ML-r2SCAN+rVV10 gives a-Ga₂₇Ge₂₁Se₁₈Te₃₄ (remark: a learned potential made the glass) a formation energy per atom (E_form) of -0.23 eV atom⁻¹.
ML-r2SCAN+rVV10 predicts that trigonal TaSeS (#164) has an intraband plasma frequency of 2.20 eV.
ML-DD-RSH-CAM gives the point defect N_Se in tetragonal AgMg₂InSe₄ (#121) (remark: further charges may be stable) a (1-/0) defect level above the top of the valence band of 1.01 eV.
ML-DFT-HSE06 predicts that the point defect Sn_Sb in triclinic antimony trisulfide (#2) (remark: further charges may be stable) has a (1-/0) defect level above the top of the valence band of 0.88 eV.
ML-DFT-r2SCAN predicts that rhombohedral CaY₃Al₅Rh₁₀ (#166) has a predicted E_g of 0.00 eV.
ML-r2SCAN, quasi-harmonic to first order gives cubic YGe (#225) a direction-averaged linear expansion coefficient α_L(300 K) computed with the r2SCAN functional of 10.6 ppm/K.
ML-r2SCAN with HSE06's shift gives a-In₂₅Si₁₇Te₅₈ (remark: a learned potential made the glass; this method failed a lab check) a predicted Tauc band gap of 1.04 eV.
ML-HSE06 + spin-orbit coupling gives a GaAs₁₋ₓSbₓ (x = 0.875)/InₓAl₁₋ₓAs (x = 0.8125) heterostructure, coherently strained to (001)-oriented InAs₀.₆₂₅P₀.₃₇₅ (remark: this method failed a lab check) a valence band offset ΔE_v (positive if lower in In₀.₈₁₂₅Al₀.₁₈₇₅As) of 0.69 eV.
ML-r2SCAN+U gives orthorhombic Pd₂GeTe₅ (#70) (remark: without LO-TO splitting) a top zone-centre optical mode of 209 cm-1.
ML-DFT-r2SCAN gives a-Mo₇N₂₈Ni₆₅ (remark: a learned potential made the glass) a material density of 7.66 g/cc.
ML-DFT-HSE06 gives the (0 0 1) surface of tetragonal Cd₃GeO₅ (#129) (from the bulk band edges) an IP of 5.73 eV.
ML-r2SCAN with HSE06 band edges gives β-Ga₂O₃(010) with a Cr₃Ge overlayer (remark: this method failed a lab check) an n-SBH of 0.61 eV.